Neural-network predictions.

Calculations on Fm3̄m Pd (111) on a Fm3̄m PbSe (111) substrate with ML-r2SCAN+rVV10 with HSE06 band edges (remark: this method failed a lab check) yield an n-type barrier height of 0.09 eV. Calculations on La replacing Sr (La_Sr) in SrBa₅O₆ (C2/m, monoclinic) with ML-DFT-HSE06 (remark: further charges may be stable) yield an E(1+/0) - E_VBM of 3.50 eV.